ML-DFT (r2SCAN) predicts that TaSZnPt (Pmmm, #47) has a shear modulus of 43 GPa. ML-r2SCAN on a learned potential's paths gives Sr migration by the vacancy mechanism in SrMoO4 (P1) (charge: 2, path: the easiest) a migration barrier of 1.6 eV. ML-DFT (r2SCAN) gives Ra3NpTa3Tl3F28 (Cm) an electronic permittivity by r2SCAN of 2.5. ML-DFT (r2SCAN) gives Ta4Nb5Rh (P4/mmm, #123) a plasma frequency of 5.9 eV.